# Values estimated by a neural network for real and hypothetical materials (not calculations)

ML-r2SCAN+U and PBEsol+U run on AcCrO₄ in I4₁/amd finished: birefringence = 0.183
ML-r²SCAN run on Th₅Au₃N in P6₃/mcm finished: sunlight absorbed by an opaque piece = 36.2 %
ML-r²SCAN run on RhYZn₁₇ in R3m finished: interband ε2 (1.5 eV) = 28.7
ML-HSE06 with spin–orbit coupling run on Ga₀.₂₅Al₀.₇₅N/In₀.₀₆₂₅Al₀.₃₇₅Ga₀.₅₆₂₅N, pseudomorphic on AlN(101̄0) finished: predicted second layer's gap = 3.81 eV